Machine-learning estimates, not calculations

{"compound": "BeTe(111)B covered by CoAl(110)", "method": "estimated r²SCAN+rVV10", "remark": "this method failed a lab check: work of separation", "work of interfacial separation [J/m^2]": 1.25}
{"compound": "SrSnO3(010) covered by Cu2ZnSiTe4(001)", "method": "estimated r²SCAN+rVV10", "work of interfacial separation [J/m^2]": 0.92}